Rough figures, taken from calculations and perturbed at random

approximate HSE06 run on ZnTe [F-43m], Al_Zn-Al_Zn pair finished: pair binding energy for a Fermi level at the conduction band's bottom = 0.81 eV
approximate r2SCAN run on TiSi2, vacancy-assisted Al on Ti sites (with V_Ti), C54 finished: energy barrier for diffusion (excluding formation) (within the (0 0 1) plane) = 3.94 eV
approximate HSE06 run on 4H-SiC [P63mc], complex of Mg in place of one Si atom and a V_Si vacancy (remark: Mg_Si–v_Si(0) can rearrange into a lower defect; Mg_Si–v_Si can rearrange into a lower defect; v_Si can rearrange into a lower defect) finished: defect-pair binding energy for Mg_Si(0) + v_Si(0) → Mg_Si–v_Si(0) = 1.47 eV
approximate HSE06 run on InGaZnO4 [P2/m], complex of W in place of one In atom and an extra, interstitial O atom, an ordered alloy finished: stabilization energy of the pair in W_In(+1) + O_i(0) → W_In–O_i(+1) = 1.93 eV
approximate r2SCAN run on TiO2 [P42/mnm], vacancy-assisted Ta on Ti sites (with V_Ti), q = -3, rutile finished: migration enthalpy (along [0 0 1]) = 1.94 eV
approximate HSE06 run on zircon, ZrSiO4, nearest-neighbour pair of one N atom in place of a host O atom and a single P atom replacing Si finished: energy of the +1/0 transition below the conduction band bottom = 4.45 eV
approximate HSE06 run on zinc-blende GaP, V_Ga-H_i pair finished: energy of the -1/-2 transition above the valence band top = 1.05 eV
approximate DFT-HSE06 run on Si, pair made of a substitutional Au atom and a vanadium interstitial defect finished: transition level above valence band (+1/0) = 0.52 eV
approximate HSE06 run on β-Ga2O3, F_O-Ti_Ga complex finished: fixed-charge binding energy (q = +2) = -0.82 eV
approximate HSE06 run on B4 ZnO, gallium in place of one zinc atom beside copper at a zinc site finished: neutral binding energy = 0.13 eV
approximate r2SCAN run on LiTaO3 [R3c], interstitial platinum diffusion, rhombohedral, charge 0 finished: migration enthalpy (along [2 1 1]) = 0.82 eV
approximate HSE06 run on baddeleyite (ZrO2), Si_Zr-F_i complex (remark: Si_Zr–F_i can rearrange into a lower defect; F_i can rearrange into a lower defect) finished: defect-pair binding energy for Si_Zr(0) + F_i(-1) → Si_Zr–F_i(-1) = 0.57 eV
approximate HSE06 run on monoclinic HfO2, complex of lutetium on the hafnium site and a missing oxygen atom finished: transition level above valence band (0/-1) = 4.42 eV
approximate r2SCAN run on cubic BN, mobile interstitial O in the 0 charge state finished: migration barrier (in all three dimensions) = 2.08 eV
approximate HSE06 run on zinc-blende AlAs, aluminum vacancy beside tellurium at an arsenic site (remark: v_Al can rearrange into a lower defect) finished: binding energy (positive if they attract) (Te_As(+1) + v_Al(-1) → Te_As–v_Al(0)) = 1.1 eV
approximate HSE06 run on diamond, B on C's site next to interstitial C finished: pair binding energy (B_C(-1) + C_i(0) → B_C–C_i(-1)) = 0.1 eV
approximate HSE06 run on wurtzite GaN, O on N's site next to S on N's site finished: binding energy (positive if they attract) (O_N(+1) + S_N(+1) + 2 e⁻ → O_N–S_N(0)) = 0.33 eV
approximate HSE06 run on bixbyite In2O3, C_O-Ge_In pair (remark: the host may rearrange around C_O–Ge_In(+7); C_O–Ge_In(+7) may not be converged; the host may rearrange around C_O–Ge_In(+5); C_O–Ge_In(+5) may not be converged) finished: transition level above valence band (+7/+5) = 1.11 eV
approximate HSE06 run on Hf0.5Zr0.5O2 in hafnia's polar orthorhombic form, with Hf and Zr in alternate (001) planes, F on O's site next to Sc on Hf's site finished: binding energy (positive if they attract) (F_O(+1) + Sc_Hf(-1) → F_O–Sc_Hf(0)) = 0.86 eV
approximate HSE06 run on α-Al2O3, Ti_Al substitutional defect next to the Ca-on-Al substitution finished: binding energy of the complex formed via Ca_Al(-1) + Ti_Al(0) → Ca_Al–Ti_Al(-1) = 0.12 eV
approximate HSE06 run on alpha-SnO [P4/nmm], In on the Sn site next to an In_Sn substitution finished: thermodynamic charge transition level (-1/-2) from the valence band = 0.74 eV
approximate HSE06 run on InP [F-43m], H atom at an interstitial site in the +1 charge state, zinc-blende finished: diffusion barrier (in all three dimensions) = 0.84 eV
approximate HSE06 run on Y3Al5O12 [Ia-3d], Si in interstitial configuration with charge +4, garnet finished: migration barrier (in all three dimensions) = 2.6 eV
approximate HSE06 run on tetragonal SrTiO3, Nb substituting for Ti and a single Mg atom replacing Ti side by side (remark: sensitive to the host's soft mode; the perfect host can distort, which the reference lacks) finished: binding energy with the Fermi level at mid-gap = -0.1 eV
approximate r2SCAN run on CdTe, As(i) carrying total charge -1, zinc-blende finished: energy barrier for diffusion (excluding formation) (in all three dimensions) = 0.14 eV
approximate r2SCAN run on Mo [Im-3m], Zr migration by the vacancy mechanism, bcc, on Mo's site, paired with a vacancy of Mo finished: hopping barrier for long-range diffusion (in all three dimensions) = 1.62 eV
approximate HSE06 run on α-quartz SiO2, Al_Si-S_O complex finished: +1/0 thermodynamic level (from VBM) = 2.15 eV
approximate HSE06 run on hafnon, HfSiO4, Ti on the Hf sublattice immediately neighbouring a single N atom replacing O finished: +1/0 ionization level above the VBM = 1.99 eV
approximate HSE06 run on zinc-blende GaAs [F-43m], beryllium substituting for gallium next to a vacancy on the arsenic site (remark: v_As can rearrange into a lower defect) finished: fixed-charge binding energy for Be_Ga(-1) + v_As(+3) → Be_Ga–v_As(+2) = 0.7 eV
approximate HSE06 run on bixbyite Sc2O3, Mg atom occupying a Sc site paired with interstitial H finished: reaction energy gain for Mg_Sc(-1) + H_i(+1) → Mg_Sc–H_i(0) = 0.41 eV
approximate HSE06 run on rhombohedral perovskite LaAlO3, Ca_La-N_O pair (remark: Ca_La–N_O(+5) may not be converged) finished: binding energy (positive if they attract) (Ca_La(+1) + N_O(+4) → Ca_La–N_O(+5)) = 2.41 eV
approximate r²SCAN run on rocksalt zirconium mononitride, diffusion of Zr-site vanadium via Zr vacancies (remark: The lowest form has the vacancy as far from the guest as the definition allows, so they may repel, and be kept together only by the definition) finished: 3D migration barrier = 4.06 eV